# Values estimated by a neural network for materials that may not exist (not simulated directly)

| Formula | Space group | Functional | Remark | Highest optical phonon frequency at Γ [1/cm] |
|---|---|---|---|---|
| MnP2TeO7 | P-1 | ML-r²SCAN+U | without LO-TO splitting | 1199 |
| trigonal NiCoAsO$_6$ | P-31c | ML-r²SCAN+U | without LO-TO splitting | 705 |
| hexagonal Cu$_3$Sn | P6$_3$/mmc | ML-DFT (r2SCAN) | without LO-TO splitting | 217 |
| CaYMnNbO6 | Pc | ML-r²SCANh | without LO-TO splitting | 752 |
| GaTe | Fm-3m | ML-DFT (r2SCAN) | without LO-TO splitting | 112 |
| tetragonal Sr$_2$LaFe$_3$O$_8$ | P4/mmm | ML-r²SCAN+U | without LO-TO splitting | 695 |
| triclinic Cs$_2$CdSb(SH)S$_3$ | P-1 | ML-r²SCAN+rVV10 | without LO-TO splitting | 2426 |
| orthorhombic Y$_2$Cu$_5$Al$_5$ | Pmmm | ML-DFT (r2SCAN) | without LO-TO splitting | 380 |
| monoclinic BiAlO$_3$ | Pm | ML-r²SCAN+U | without LO-TO splitting | 734 |
| monoclinic K$_2$Ni$_2$Ir$_2$Cl$_3$F$_9$ | C2 | ML-r²SCAN+U | without LO-TO splitting | 551 |
| orthorhombic Nb$_2$Te$_3$O$_{11}$ | P2$_1$2$_1$2 | ML-DFT (r2SCAN) | without LO-TO splitting | 932 |
| triclinic ZnAlAsS | P-1 | ML-DFT (r2SCAN) | without LO-TO splitting | 422 |